Surrogate-model predictions

ML-HSE06 predicts that substitutional Cr on the C site with substitutional Cl on the C site as its nearest neighbour in 4H-SiC has a binding energy of the complex formed via Cl_C(+3) + Cr_C(+2) → Cl_C–Cr_C(+5) of -1.75 eV.

surrogate HSE06 gives bromine replacing an oxygen atom paired with sulfur on the oxygen site in monoclinic HfO2 (P21/c) (remark: shallow levels aren't counted) a thermodynamic charge transition level (+3/+1) from the valence band of 1.98 eV.